Estimated by a model fitted to DFT

| crystal | space group | system | theory | result |
|---|---|---|---|---|
| zinc-blende ZnTe | - | Ta-on-Zn substitution as a nearest neighbour of Hf at a site normally held by Zn | ML-HSE06 | energy lowering upon pairing, Hf_Zn(0) + Ta_Zn(+1) → Hf_Zn–Ta_Zn(+1) 0.33 eV |
| 4H-SiC | - | C on Si's site next to Sb on C's site | ML-predicted HSE06 | complex binding energy, C_Si(0) + Sb_C(+1) + 2 e⁻ → C_Si–Sb_C(-1) 1.79 eV |
| germanium | - | complex of In substituting for Ge and a Co atom at an interstitial site | estimated HSE06 | binding energy (positive if they attract) (between neutral defects) 1.13 eV |
| 2H-WS2 | P63/mmc | Mo on W's site next to Na on W's site | estimated HSE06 | equilibrium binding energy at mid-gap 0.03 eV |